Estimates for ideal, clean interfaces

crystal	method	remark	result
orthorhombic CsPbBr₃(010) covered by cubic LuPd(110)	estimated r2SCAN+rVV10	this method failed a lab check: work of separation	separation work 1.26 J/m²
orthorhombic V₃B₄(110) covered by cubic PrMg₂(100)	estimated r2SCAN+rVV10	-	separation work 3.08 J/m²
cubic YN(100) covered by tetragonal Nb₂₁S₈(100)	estimated r2SCAN+rVV10	this method failed a lab check: work of separation	separation work 2.07 J/m²
cubic BeSe(100) covered by hexagonal NiSb(10-10)	estimated r2SCAN+rVV10	this method failed a lab check: work of separation	separation work 0.66 J/m²
rhombohedral MgPSe₃(0001) covered by rhombohedral NaRhO₂(0001)	estimated r2SCAN+rVV10	-	separation work 0.58 J/m²
cubic ZrRu(111) covered by cubic ThTe(111)	estimated r2SCAN+rVV10	-	separation work 3.82 J/m²
cubic LiAlGe(110) covered by hexagonal AlB₂(10-11)	estimated r2SCAN+rVV10	this method failed a lab check: work of separation	separation work 1.55 J/m²
P6/mmm AlB2(10-11) on P63/mmc Mg(0001)	estimated r2SCAN+rVV10	-	separation work 1.69 J/m²
Ce(001) on an orthorhombic perovskite-type NaTaO₃(001) substrate	estimated r2SCAN+rVV10	this method failed a lab check: a work of adhesion's change between two substrates	ideal work of separation (W_sep) 1.73 J/m²
orthorhombic YGe₃(010) covered by cubic TbMg(100)	estimated r2SCAN+rVV10	-	separation work 2.95 J/m²
tetragonal CdSnP₂(110) covered by orthorhombic BaZnF₄(010)	estimated r2SCAN+rVV10	-	separation work 0.6 J/m²
orthorhombic Li₂PdO₂(001) covered by cubic Ag(111)	estimated r2SCAN+rVV10	this method failed a lab check: work of separation	separation work 0.62 J/m²
trigonal BaMg₂As₂(0001) covered by cubic LaH₂(111)	estimated r2SCAN+rVV10	this method failed a lab check: work of separation	separation work 0.99 J/m²
tetragonal SrAu₂O₄(110) covered by cubic Ni₃Ge(111)	estimated r2SCAN+rVV10	this method failed a lab check: work of separation	separation work 2.77 J/m²
cubic Cu₃NbSe₄(110) covered by cubic VIr₃(110)	estimated r2SCAN+rVV10	this method failed a lab check: work of separation	separation work 2.46 J/m²
cubic Ti₃AlC(100) covered by cubic Fe₃O₄(100)	estimated r2SCAN+rVV10	-	separation work 4.3 J/m²